Estimates, from a fitted model

Columns: ML-estimated bulk modulus [GPa]; ML-estimated formation enthalpy [eV/atom]; ML-estimated volume per atom V₀ [Å³]; ML-estimated melting point [K]
BF7Sr2, 50.1, -3.87, 14.16, 1039
CdNiS2, 70, -0.56, 17.62, 1246
YbCo3Si, 148, -0.46, 13.37, 1504
SrSi2S5 (P21/c, No. 14), 35.3, -1.31, 23.2, 1164
CaO2 (calcium peroxide) (I4/mmm, No. 139), 104, -2.25, 12.08, 1629
SrCl0.97O0.03I (Pnma, No. 62), 30.9, -2.44, 32.0, 983
NaLa6NdO11, 114, -3.56, 16.14, 2133
Nb2As0.63S0.37C, 209, -0.81, 13.96, 2493
Cs3Ce3Al2CdSe10, 25.2, -1.71, 32.0, 1425
Zn0.98Ca0.02O, 138, -1.83, 12.15, 2052
GaK2Te3, 15.0, -0.87, 37.4, 908
Hf0.36Pr0.54Os4Bi12, 79, 0.00, 26.2, 1074
C2Ru, 318, 0.26, 9.11, 2015
V3Ti4Nb3, 133, -0.02, 16.65, 1705
HfMoFe, 180, -0.20, 15.92, 1975
TiN0.0097C0.9603 (Fm-3m, No. 225), 243, -0.97, 10.56, 3342